All values below are estimates from a machine-learned model of what the named method would give, not calculations or measurements. Some random noise has been added.

For the Cl_i defect added to the dopant-decorated vacancy CV in diamond-cubic Ge, we find the ML-estimated HSE06 trap binding energy (last interstitial only, all species neutral, positive if trapped) to be 3.1 eV.
Here the segregation energy (negative when the best interface site is more stable than a site inside the semiconductor) for Mn at an interstitial site at the junction of SrSi and Ge(001) (remark: an idealized interface) is given by ML-estimated r²SCAN as -2.3 eV.
Next is Cu(111) bonded to Sr2TiO4(001) with a sheet density of 1.3e15 Cr atoms per cm² in between (remark: not checked against measurements), where ML-estimated r²SCAN puts the work of separation at 1.4 J/m^2.
Density functional theory with ML-estimated r²SCAN puts the interface segregation energy (referenced to the dopant inside the semiconductor, negative if the best interface site attracts it) for substitutional Sb on the Si site at the Si(111) face beneath a layer of Os (remark: an idealized interface) at -0.81 eV.
ML-estimated r²SCAN relaxed separation work (lower of the values for leaving the impurity on the film or on the substrate) for the interface between CuAu(101) and NaF(001) containing 8.8 atoms of F per square nanometre (remark: not checked against measurements): 0.3 J/m^2.
Modelling Rh(001) deposited over 2.3 atoms/nm² of Cl on SnO2(110) (remark: not checked against measurements) with ML-estimated r²SCAN, one finds that the film-substrate work of separation (including relaxation, with the impurity remaining on the surface where it is more stable) is 0.60 J/m^2.
Q: What is the ML-estimated HSE06 total vacancy-dopant binding energy for the PBe2V cluster in diamond cubic Si (Fd-3m) (remark: all defects neutral)? A: about 4.7 eV.
What does ML-estimated r²SCAN+rVV10 give for the relaxed work of separation of Rh(001) deposited over F impurities at 1.3e15 cm⁻² on ThO2(111) (remark: this method failed a lab check: a work of adhesion's change between two substrates)? 1.5 J/m^2.
ML-estimated HSE06 binding energy E$_{b}$ for neutral pair from neutral constituents (isolated defects minus complex) for interstitial Na next to interstitial Nb in α-quartz SiO2 (P3221): 0.7 eV.
Based on ML-estimated r²SCAN, the interfacial work of separation for the Ta(110)/YF3(111) boundary decorated with 13.4 atoms/nm² of Cl (remark: not checked against measurements) is estimated at 0.4 J/m^2.
The ML-estimated HSE06 data give the binding energy of the complex for neutral defects (> 0 is attractive) for Ca_Si–Y_Ge in zinc-blende SiGe (chemically ordered alloy) as 2.5 eV.
